Output of a DFT surrogate

We ran ML-r2SCAN meta-GGA on Hf24NbV7Ru32 [P-4m2] and found that its absorptive part of the interband relative permittivity at 1 eV is 29.9.
When MoPd9Zn2 [P4/mmm] is calculated with ML-r2SCAN meta-GGA, the absorptive part of the interband relative permittivity at 1 eV is 59.
When La11In6Ga3Ge3Pt2 [C2/m] is calculated with ML-r2SCAN meta-GGA, the absorptive part of the interband relative permittivity at 1 eV is 30.6.
We ran ML-r2SCAN meta-GGA on SrMg2Fe3 [Cmcm] and found that its absorptive part of the interband relative permittivity at 1 eV is 29.5.
We ran ML-r2SCAN meta-GGA on Nb2AsS [P63/mmc] and found that its absorptive part of the interband relative permittivity at 1 eV is 37.5.
When CaAl2Sn2 [P-3m1] is calculated with ML-r2SCAN meta-GGA, the absorptive part of the interband relative permittivity at 1 eV is 2.19.
We ran ML-r2SCAN meta-GGA on Mo6OsGe [Pm-3] and found that its absorptive part of the interband relative permittivity at 1 eV is 65.
When Mo3TaN4 [Cmmm] is calculated with ML-r2SCAN meta-GGA, the absorptive part of the interband relative permittivity at 1 eV is 41.7.
We ran ML-r2SCAN meta-GGA on ordered Y3Nb6ZnSi0.5Ge1.5 [P4/mmm] and found that its absorptive part of the interband relative permittivity at 1 eV is 41.2.
When LuSc6Sn6 [P6/mmm] is calculated with ML-r2SCAN meta-GGA, the absorptive part of the interband relative permittivity at 1 eV is 27.8.
We ran ML-r2SCAN meta-GGA on Ca4MgPd3 [I4/mcm] and found that its absorptive part of the interband relative permittivity at 1 eV is 34.7.
We ran ML-r2SCAN meta-GGA on VPtIr [P63/mmc] and found that its absorptive part of the interband relative permittivity at 1 eV is 48.7.